Predictions of a model fitted to DFT for known or invented materials (not first-principles results):

Q: What does ML-r2SCAN+U give for the (110) surface of RbMnF4·H2O (C2/c) (from the bulk band edges)?
A: The ionization potential (IP) is 6.01 eV.